# Learned estimates of DFT results for known or invented materials (not calculations)

[ML-r²SCAN+rVV10] Ni (100) contact to 1L Sb₂Te₃: unrelaxed work of separation W_sep = 2.7 J/m2
[ML-r²SCAN+rVV10] Sn (101) contact to 1L PtSe₂: unrelaxed work of separation W_sep = 0.5 J/m2